ML-HSE06 + SOC gives GaAs0.3125Sb0.6875/Si0.28125Ge0.59375Sn0.125 on Ge(110) (remark: this method failed a lab check) a conduction band offset ΔEc (positive if lower in the first layer) of -0.09 eV.

ML-HSE06 + SOC predicts that an Al0.875Ga0.125As0.5P0.5/Ge0.09375Si0.90625 heterostructure, (001) orientation, at the in-plane lattice constant of GaP (remark: this method failed a lab check) has a conduction band offset ΔEc (positive if lower in the first layer) of -0.04 eV.

ML-HSE06 + SOC gives an AlSb0.3125P0.6875/Al0.625In0.375P heterostructure, (110) orientation, at the in-plane lattice constant of GaAs (remark: this method failed a lab check) a conduction band offset ΔEc (positive if lower in the first layer) of 0.16 eV.

ML-HSE06 + SOC predicts that a GaSb0.6875P0.3125/Si0.71875Ge0.1875Sn0.09375 heterostructure, (001) orientation, at the in-plane lattice constant of Si0.59Ge0.41 (remark: this method failed a lab check) has a conduction band offset ΔEc (positive if lower in the first layer) of -0.30 eV.

ML-HSE06 + SOC predicts that an In0.375Al0.4375Ga0.1875Sb/Hg0.25Zn0.375Cd0.1875Mg0.1875Se heterostructure, (001) orientation, at the in-plane lattice constant of GaAs (remark: this method failed a lab check) has a conduction band offset ΔEc (positive if lower in the first layer) of -0.50 eV.

ML-HSE06 + SOC predicts that an InP0.1875As0.8125/Cd0.5Zn0.5Se heterostructure, (001) orientation, at the in-plane lattice constant of In0.875Al0.125As (remark: this method failed a lab check) has a conduction band offset ΔEc (positive if lower in the first layer) of 0.40 eV.

ML-HSE06 + SOC gives a Ge0.15625Si0.84375/Ga0.0625Al0.9375As heterostructure, (001) orientation, at the in-plane lattice constant of Si0.25Ge0.75 (remark: this method failed a lab check) a conduction band offset ΔEc (positive if lower in the first layer) of 0.52 eV.

ML-HSE06 + SOC gives a ZnTe0.1875S0.8125/Ge heterostructure, (001) orientation, at the in-plane lattice constant of GaAs (remark: this method failed a lab check) a conduction band offset ΔEc (positive if lower in the first layer) of -0.12 eV.

ML-HSE06 + SOC gives an In0.5Al0.3125Ga0.1875As/AlSb0.125As0.875 heterostructure, (001) orientation, at the in-plane lattice constant of In0.625Ga0.375P (remark: this method failed a lab check) a conduction band offset ΔEc (positive if lower in the first layer) of 0.26 eV.

ML-HSE06 + SOC gives a Ga0.75Al0.25N/Mg0.3125Cd0.125Zn0.5625O heterostructure, (0001) orientation, at the in-plane lattice constant of GaN (remark: this method failed a lab check) a conduction band offset ΔEc (positive if lower in the first layer) of -0.60 eV.

ML-HSE06 + SOC predicts that a Sn0.03125Si0.96875/Si0.875Ge0.0625Sn0.0625 heterostructure, (001) orientation, at the in-plane lattice constant of Si (remark: this method failed a lab check) has a conduction band offset ΔEc (positive if lower in the first layer) of 0.00 eV.

ML-HSE06 + SOC gives GaAs/ZnSe0.8125Te0.1875 on ZnSe(001) (remark: this method failed a lab check) a conduction band offset ΔEc (positive if lower in the first layer) of 0.17 eV.

ML-HSE06 + SOC gives In0.125Al0.8125Ga0.0625P/Zn0.375Cd0.5Mg0.125S on GaAs(110) (remark: this method failed a lab check) a conduction band offset ΔEc (positive if lower in the first layer) of -0.34 eV.

ML-HSE06 + SOC gives a Ga0.25In0.75As/InP heterostructure, (001) orientation, at the in-plane lattice constant of Hg0.6875Zn0.3125Se (remark: this method failed a lab check) a conduction band offset ΔEc (positive if lower in the first layer) of 0.43 eV.

ML-HSE06 + SOC gives GaAs0.5Sb0.5/In0.5Al0.5As on Zn0.25Cd0.75Se(001) (remark: this method failed a lab check) a conduction band offset ΔEc (positive if lower in the first layer) of 0.07 eV.

ML-HSE06 + SOC gives an Al0.875Ga0.125As0.6875P0.3125/Al0.9375Ga0.0625As0.3125P0.6875 heterostructure, (001) orientation, at the in-plane lattice constant of GaAs (remark: this method failed a lab check) a conduction band offset ΔEc (positive if lower in the first layer) of -0.21 eV.

ML-HSE06 + SOC predicts that GaSb/In0.6875Ga0.3125Sb on InAs(001) (remark: this method failed a lab check) has a conduction band offset ΔEc (positive if lower in the first layer) of -0.20 eV.

ML-HSE06 + SOC predicts that a Ge/Ge0.875Si0.125 heterostructure, (110) orientation, at the in-plane lattice constant of Si (remark: this method failed a lab check) has a conduction band offset ΔEc (positive if lower in the first layer) of -0.02 eV.

ML-HSE06 + SOC predicts that a Ga0.875Al0.125N/Al0.625In0.375N heterostructure, (0001) orientation, at the in-plane lattice constant of AlN (remark: this method failed a lab check) has a conduction band offset ΔEc (positive if lower in the first layer) of -0.66 eV.

ML-HSE06 + SOC gives a GaSb0.25As0.75/Al0.1875In0.8125P heterostructure, (110) orientation, at the in-plane lattice constant of GaSb (remark: this method failed a lab check) a conduction band offset ΔEc (positive if lower in the first layer) of 0.39 eV.

ML-HSE06 + SOC gives an InP/Cd0.375Mg0.625S0.3125Se0.6875 heterostructure, (001) orientation, at the in-plane lattice constant of GaP0.1875Sb0.8125 (remark: this method failed a lab check) a conduction band offset ΔEc (positive if lower in the first layer) of 0.41 eV.

ML-HSE06 + SOC gives a Sn0.125Ge0.875/In0.125Al0.875As0.625Sb0.375 heterostructure, (110) orientation, at the in-plane lattice constant of Ge (remark: this method failed a lab check) a conduction band offset ΔEc (positive if lower in the first layer) of 0.04 eV.

ML-HSE06 + SOC predicts that a MgSe0.375S0.625/Al0.375In0.625P heterostructure, (001) orientation, at the in-plane lattice constant of GaAs (remark: this method failed a lab check) has a conduction band offset ΔEc (positive if lower in the first layer) of -0.14 eV.

ML-HSE06 + SOC gives a Ge0.5625Si0.4375/Ge0.25Si0.75 heterostructure, (110) orientation, at the in-plane lattice constant of Si0.25Ge0.75 (remark: this method failed a lab check) a conduction band offset ΔEc (positive if lower in the first layer) of -0.21 eV.